{"compound": "melt-quenched amorphous Hf₀.₅₁Ta₀.₂₁Ba₀.₁₆Si₀.₁₂Ox", "method": "ML-r²SCAN", "remark": "a learned potential made the glass", "static k value": 15.1}
{"compound": "amorphous Si86Al9B5 oxide", "method": "ML-r²SCAN", "remark": "a learned potential made the glass", "static k value": 3.92}
{"compound": "amorphous Zr26Mg23Te51", "method": "ML-r²SCAN", "remark": "a learned potential made the glass", "static k value": 18.9}
{"compound": "melt-quenched amorphous Si₀.₄₁Al₀.₃₁Sr₀.₁₅Mg₀.₁₃Ox", "method": "ML-r²SCAN", "remark": "a learned potential made the glass", "static k value": 7.23}
{"compound": "melt-quenched amorphous BLaAlOx (B:La:Al = 45:37:18)", "method": "ML-r²SCAN", "remark": "a learned potential made the glass", "static k value": 12.8}
{"compound": "melt-quenched amorphous H₀.₄₂B₀.₂₂N₀.₂₁Te₀.₁₅ (2.577 g/cm3)", "method": "ML-r²SCAN", "remark": "a learned potential made the glass", "static k value": 10.5}
{"compound": "melt-quenched amorphous Se₀.₃₆Te₀.₃₆Si₀.₂₈", "method": "ML-r²SCAN", "remark": "a learned potential made the glass", "static k value": 8.4}
{"compound": "melt-quenched amorphous Zr₀.₈₄H₀.₁₆ (2.389 g/cm3)", "method": "ML-r²SCAN", "remark": "a learned potential made the glass", "static k value": 16.9}
{"compound": "melt-quenched amorphous S₀.₆₆In₀.₂₃Sb₀.₀₆Ge₀.₀₅", "method": "ML-r²SCAN", "remark": "a learned potential made the glass", "static k value": 14.8}
{"compound": "melt-quenched amorphous Se₀.₉₃Ag₀.₀₇", "method": "ML-r²SCAN", "remark": "a learned potential made the glass", "static k value": 12.4}
{"compound": "melt-quenched amorphous Zn₀.₅₈B₀.₄₂Ox", "method": "ML-r²SCAN", "remark": "a learned potential made the glass", "static k value": 8.9}
{"compound": "melt-quenched amorphous Se₀.₄₇Si₀.₂₉Te₀.₁₄S₀.₁", "method": "ML-r²SCAN", "remark": "a learned potential made the glass", "static k value": 6.49}